Surrogate-model predictions (not simulated directly).

ML-r2SCAN+U run on SrCo3N8(001) surface (C2/m) finished: direction-averaged surface stress (tensile positive) = 0.1 N/m
ML-r²SCAN run on BaS2O7 (P-1), (001) surface finished: direction-averaged surface stress (tensile positive) = 0.3 N/m
ML-r2SCAN+rVV10 run on Sb2Te3(10-14) surface (R-3m) finished: direction-averaged surface stress (tensile positive) = 0.1 N/m
ML-r2SCAN+U run on Cr(TeO4)F(10-1) surface (C2/c) finished: direction-averaged surface stress (tensile positive) = 0.4 N/m
ML-r2SCAN+rVV10 run on P4Sb3Bi(100) surface (P-43m) finished: direction-averaged surface stress (tensile positive) = 0.7 N/m
ML-r2SCAN+rVV10 run on ZrTi2S6(0001) surface (P-31m) finished: direction-averaged surface stress (tensile positive) = -0.1 N/m
ML-r²SCAN run on Y2Ag3Zn(120) surface (Pmm2) finished: direction-averaged surface stress (tensile positive) = 0.6 N/m
ML-r2SCAN+rVV10 run on La6PaBr10 (P-1), (001) surface finished: direction-averaged surface stress (tensile positive) = 0.0 N/m